About these data: all values are estimated by a machine-learned model of the named method and are neither calculated nor measured. Some random noise has been added.

Evaluating the neutral-state binding energy for Cd substituting for Si directly beside a single Cr atom replacing Si in SiGe, ordered as zinc blende (the real alloy is random) with ML-estimated HSE06 gives about 0.08 eV.
ML-estimated HSE06 | a vacancy whose nearest neighbours include two P in silicon | total complex binding energy (summed formation energies of the neutral constituents minus that of the neutral cluster) | 3.33 eV
With the ML-estimated HSE06 functional, the pairwise binding energy for the first-neighbour pair formed by the Al interstitial and an extra Ru atom between lattice sites in silicon (remark: all defects neutral) works out to 0.7 eV.
Applied to the complex formed when the Pd_i defect joins the Se3V complex in Si (Fd-3m), ML-estimated HSE06 gives the sequential binding energy (energy with which the preformed neutral cluster holds one further neutral interstitial) as 1.8 eV.
Turning to the nearest-neighbour configuration of one Ta atom in place of a host Ge atom and an extra Nb atom between lattice sites in SiGe, the ML-estimated HSE06 pair dissociation energy (energy needed to split the neutral pair into isolated neutral defects) amounts to 1.4 eV.
Note that the ML-estimated HSE06 pairing energy (isolated neutral defects minus neutral pair, positive if bound) for a defect pair in SiGe (F-43m) with the Ni_Ge substitutional defect next to one Au atom in an interstitial position is about 2.21 eV.
With exchange and correlation described by ML-estimated HSE06, the total binding energy (energy released on assembling the neutral cluster from isolated neutral defects) for a vacancy with four Sb on neighbouring lattice sites in Ge is 5.87 eV.
For a complex of W at an interstitial site and As on a host lattice site at nearest-neighbour separation in germanium (remark: all defects neutral), the ML-estimated HSE06 binding energy is 0.4 eV.
In this work, the binding energy (cost of moving the two defects far apart, all species neutral) for the 1NN complex of a substitutional Cr atom with Sr occupying one Ge site in Ge at the ML-estimated HSE06 level is about 1.67 eV.
With ML-estimated HSE06, the total complex binding energy (summed formation energies of the neutral constituents minus that of the neutral cluster) for a vacancy decorated with three Sb and one Zn on adjacent substitutional sites in silicon is 6.9 eV.
Note that the ML-estimated HSE06 defect-pair binding energy (all species neutral, positive for attraction) for Cr on the Ge sublattice in the first coordination shell of Cu at an interstitial site in SiGe, ordered as zinc blende (the real alloy is random) is 2.5 eV.
The ML-estimated HSE06 number for the interstitial trapping energy of a vacancy decorated with two Be on adjacent substitutional sites in germanium after capturing one Mn atom in an interstitial position (remark: all defects neutral) is 2.46 eV.
At the ML-estimated HSE06 level, the total cluster binding energy for a vacant site bordered by one Te and two In in substitutional positions in Ge (Fd-3m) (remark: all defects neutral) is 4.4 eV.
For a system consisting of the Ca-on-Si substitution paired with N at an interstitial site at nearest-neighbour distance in Si, the ML-estimated HSE06 pair dissociation energy (energy needed to split the neutral pair into isolated neutral defects) is 2.2 eV.
The value we adopt for the ML-estimated HSE06 full dissociation energy (cost of separating the cluster into a vacancy and individual dopants, all neutral) of the BCV complex in silicon is 1.23 eV.
What does ML-estimated HSE06 give for the neutral-pair binding energy (positive when the pair is more stable than its separate neutral parts) of the Co_i defect and substitutional Na on the Ge site on neighbouring sites in Ge? 2.2 eV.
